* CaZn2InSi (space group P4/nmm, no. 129): ML-r2SCAN meta-GGA hydrostatic bulk modulus 66 GPa
* Ta4In9Hg3Rh16 (space group P42/mmc, no. 131): ML-r2SCAN meta-GGA hydrostatic bulk modulus 174 GPa
* YCa2Au3 (space group P4/mmm, no. 123): ML-r2SCAN meta-GGA hydrostatic bulk modulus 67 GPa
* Ca2Cu3AgGa4 (space group P-4m2, no. 115): ML-r2SCAN meta-GGA hydrostatic bulk modulus 75 GPa